# Surrogate-model predictions for real and hypothetical materials

When orthorhombic platinum monogermanide (011)/orthorhombic SrCaGe(001) is calculated with ML-r2SCAN+rVV10 with HSE06 band edges (remark: this method failed a lab check), the E_c − E_F at the interface is 0.61 eV.

We ran ML-r2SCAN+rVV10 with HSE06 band edges on cubic scandium trialuminide (111)/orthorhombic antimony selenide (101) (remark: this method failed a lab check) and found that its E_c − E_F at the interface is 0.41 eV.

We ran ML-r2SCAN+rVV10 with HSE06 band edges on Fm-3m LaH2(111) on C2/m As2Te3(001) (remark: this method failed a lab check) and found that its E_c − E_F at the interface is 0.07 eV.

When cubic sodium(100)/hexagonal cadmium sulfide (10-10) is calculated with ML-r2SCAN+rVV10 with HSE06 band edges (remark: this method failed a lab check), the E_c − E_F at the interface is -0.12 eV.

When Pnma Pd3B(110) on I-42d SiO2(110) is calculated with ML-r2SCAN+rVV10 with HSE06 band edges (remark: this method failed a lab check), the E_c − E_F at the interface is 3.67 eV.

When cubic thorium monoselenide (100)/cubic gallium arsenide (110) is calculated with ML-r2SCAN+rVV10 with HSE06 band edges (remark: this method failed a lab check), the E_c − E_F at the interface is 0.83 eV.

We ran ML-r2SCAN+rVV10 with HSE06 band edges on C2/m TaSb2(20-1) on R3m Sb2TeSe2(0001) (remark: this method failed a lab check) and found that its E_c − E_F at the interface is 0.06 eV.

We ran ML-r2SCAN+rVV10 with HSE06 band edges on P42/mnm TaO2(110) on P63mc AlN(10-10) (remark: this method failed a lab check) and found that its E_c − E_F at the interface is 2.50 eV.

When cubic zirconium dodecaboride (111)/hexagonal yttrium fluorosulfide (0001) is calculated with ML-r2SCAN+rVV10 with HSE06 band edges (remark: this method failed a lab check), the E_c − E_F at the interface is 1.16 eV.

When P63/mmc Er(10-10) on Pnnm RuSb2(010), fit 2 is calculated with ML-r2SCAN+rVV10 with HSE06 band edges (remark: this method failed a lab check; 4f levels left out), the E_c − E_F at the interface is -0.06 eV.

We ran ML-r2SCAN+rVV10 with HSE06 band edges on cubic LaPd3(100)/tetragonal Cu2ZnGeTe4(001) (remark: this method failed a lab check) and found that its E_c − E_F at the interface is 0.14 eV.

We ran ML-r2SCAN+rVV10 with HSE06 band edges on P63/mmc Ta4AlC3(0001) on Pnma LaLuO3(001) (remark: this method failed a lab check) and found that its E_c − E_F at the interface is 2.25 eV.

When Cmcm Y3Ge4(001) on Cmcm InPO4(011) is calculated with ML-r2SCAN+rVV10 with HSE06 band edges (remark: this method failed a lab check), the E_c − E_F at the interface is 0.99 eV.

When Cmcm CrB(021) on R-3m TlSbTe2(0001) is calculated with ML-r2SCAN+rVV10 with HSE06 band edges (remark: this method failed a lab check), the E_c − E_F at the interface is -0.23 eV.

We ran ML-r2SCAN+rVV10 with HSE06 band edges on hexagonal PtSb(10-11)/hexagonal Sr3GaN3(0001) (remark: this method failed a lab check) and found that its E_c − E_F at the interface is -0.16 eV.

We ran ML-r2SCAN+rVV10 with HSE06 band edges on cubic scandium monosulfide (100)/monoclinic vanadium pentoxide (001) (remark: this method failed a lab check) and found that its E_c − E_F at the interface is 0.25 eV.

When cubic palladium(110)/orthorhombic Cu2HgSiSe4(010) is calculated with ML-r2SCAN+rVV10 with HSE06 band edges (remark: this method failed a lab check), the E_c − E_F at the interface is 0.28 eV.

We ran ML-r2SCAN+rVV10 with HSE06 band edges on orthorhombic nickel monosilicide (001)/tetragonal AlInAs2(001) [zincblende (100)] (remark: this method failed a lab check) and found that its E_c − E_F at the interface is 0.60 eV.

When P4/mcc TaTe4(100) on R-3m B(01-12) is calculated with ML-r2SCAN+rVV10 with HSE06 band edges (remark: this method failed a lab check), the E_c − E_F at the interface is 1.39 eV.

When cubic lithium(110)/orthorhombic disilicon dinitride oxide (110), lattice match 4 is calculated with ML-r2SCAN+rVV10 with HSE06 band edges (remark: this method failed a lab check), the E_c − E_F at the interface is 2.63 eV.

When P63/mmc Tm(0001) on Pnma Ca2Ge(100) is calculated with ML-r2SCAN+rVV10 with HSE06 band edges (remark: this method failed a lab check; 4f levels left out), the E_c − E_F at the interface is 0.13 eV.

We ran ML-r2SCAN+rVV10 with HSE06 band edges on monoclinic titanium monoxide (20-1)/cubic lanthanum nitride (100) (remark: this method failed a lab check) and found that its E_c − E_F at the interface is -0.58 eV.

When cubic ruthenium aluminide (100)/monoclinic lanthanum niobate (010) is calculated with ML-r2SCAN+rVV10 with HSE06 band edges (remark: this method failed a lab check), the E_c − E_F at the interface is 1.18 eV.

When tetragonal tantalum arsenide (001)/monoclinic zinc diarsenide (100) is calculated with ML-r2SCAN+rVV10 with HSE06 band edges (remark: this method failed a lab check), the E_c − E_F at the interface is 0.59 eV.